Surrogate-model predictions

ML-predicted r2SCAN+rVV10 predicts that orthorhombic TiB(001) on a cubic YH2(110) substrate has a separation work of 2.07 J/m².